Estimates for ideal, clean interfaces

Within ML-estimated r²SCAN+rVV10, monoclinic Nb2Se3(10-1) grown on tetragonal BaAu2O4(110) (remark: this method failed a lab check: work of separation) is found to have a work of separation of 0.9 J/m^2.
R-3c LaAlO3(11-20) on Fm-3m MgS(100) was studied in ML-estimated r²SCAN+rVV10, where its work of separation equals 0.86 J/m^2.
β′-TaRu(110) grown on rock-salt TbAs(100) was studied in ML-estimated r²SCAN+rVV10, where its work of separation equals 2.56 J/m^2.
Within ML-estimated r²SCAN+rVV10, Ca(111) on Ca-ended CaSnO3(010) (orthorhombic perovskite structure) (remark: this method failed a lab check: a work of adhesion's change between two substrates) is found to have a work of separation of 1.29 J/m^2.
tetragonal Ba3In2O6(001) grown on trigonal GaPO4(0001) was studied in ML-estimated r²SCAN+rVV10, where its work of separation equals 1.65 J/m^2.
cubic VH2(110) grown on tetragonal SnF4(001) was studied in ML-estimated r²SCAN+rVV10 (remark: this method failed a lab check: work of separation), where its work of separation equals 1.74 J/m^2.
P-3m1 Ta2C(01-11) on I4/mmm KAgO(101) was studied in ML-estimated r²SCAN+rVV10 (remark: this method failed a lab check: work of separation), where its work of separation equals 1.91 J/m^2.
tetragonal TiAl(101) grown on orthorhombic NiSi(001) was studied in ML-estimated r²SCAN+rVV10, where its work of separation equals 3.51 J/m^2.
pyrochlore Bi2Ir2O7(100) grown on orthorhombic Ca2Si(001) was studied in ML-estimated r²SCAN+rVV10 (remark: this method failed a lab check: work of separation), where its work of separation equals 2.83 J/m^2.
hexagonal Nb3Se4(11-20) grown on body-centered tetragonal In(110) was studied in ML-estimated r²SCAN+rVV10, where its work of separation equals 0.57 J/m^2.
Within ML-estimated r²SCAN+rVV10, Sb(0001)/Ni2B(101) (remark: this method has passed no lab check, and failed one on pairs that react) is found to have a work of separation of 1.93 J/m^2.
Cd(0001)/SnO2(101) was studied in ML-estimated r²SCAN+rVV10 (remark: this method failed a lab check: a work of adhesion's change between two substrates), where its work of separation equals 1.15 J/m^2.
Within ML-estimated r²SCAN+rVV10, cubic YZn(100) grown on bcc Cs(100) is found to have a work of separation of 0.7 J/m^2.
fcc Cu(111) grown on bcc Nb(111) was studied in ML-estimated r²SCAN+rVV10, where its work of separation equals 3.27 J/m^2.
Al3Sc(111)/Ta2Si(101) was studied in ML-estimated r²SCAN+rVV10 (remark: this method has passed no lab check, and failed one on pairs that react), where its work of separation equals 3.16 J/m^2.
orthorhombic Pd7Se4(100) grown on cubic TmMg(100) was studied in ML-estimated r²SCAN+rVV10, where its work of separation equals 4.01 J/m^2.